ML-r²SCAN+rVV10 predicts that non-crystalline Ge-Si-As (43 at.% Si and 9 at.% As, balance Ge) (remark: a learned potential made the glass) has a density of 4.45 g/cm³.
ML-r²SCAN+rVV10 gives non-crystalline silicon magnesium oxide (Si$_{0.79}$Mg$_{0.21}$O$_{1.79}$) (remark: a learned potential made the glass) a density of 2.40 g/cm³.
ML-r²SCAN+rVV10 predicts that non-crystalline aluminum hafnium silicon oxide (Hf/(Al+Hf+Si) = 0.34, Si/(Al+Hf+Si) = 0.17) (remark: a learned potential made the glass) has a density of 5.48 g/cm³.
ML-r2SCAN meta-GGA predicts that a-Co-Zr-Ni-Ta (30 at.% Zr, 19 at.% Ni and 17 at.% Ta, balance Co) (remark: a learned potential made the glass) has a density of 9.68 g/cm³.
ML-r²SCAN+rVV10 predicts that non-crystalline SiBON (31.1 at.% Si, 9.8 at.% B, 23.6 at.% O and 35.5 at.% N) (remark: a learned potential made the glass) has a density of 2.62 g/cm³.
ML-r²SCAN+rVV10 predicts that non-crystalline silicon lanthanum aluminum oxide (La/(Si+La+Al) = 0.24, Al/(Si+La+Al) = 0.19) (remark: a learned potential made the glass) has a density of 3.56 g/cm³.
ML-r2SCAN meta-GGA gives a-Fe-B (39 at.% B, balance Fe) (remark: a learned potential made the glass) a density of 6.95 g/cm³.
ML-r²SCAN+rVV10 gives non-crystalline S-Ge-Se-Sb (24 at.% Ge, 10 at.% Se and 8 at.% Sb, balance S) (remark: a learned potential made the glass) a density of 3.11 g/cm³.
ML-r²SCAN+rVV10 predicts that non-crystalline Ge-Te-Si-Ga (33 at.% Te, 23 at.% Si and 6 at.% Ga, balance Ge) (remark: a learned potential made the glass) has a density of 4.86 g/cm³.
ML-r²SCAN+rVV10 gives amorphous Ta44Hf27Mo18La11 oxide (remark: a learned potential made the glass) a density of 7.33 g/cm³.
ML-r²SCAN+rVV10 gives amorphous Ge12P88 (remark: a learned potential made the glass) a density of 2.87 g/cm³.
ML-r²SCAN+rVV10 gives non-crystalline Se-W (13 at.% W, balance Se) (remark: a learned potential made the glass) a density of 4.76 g/cm³.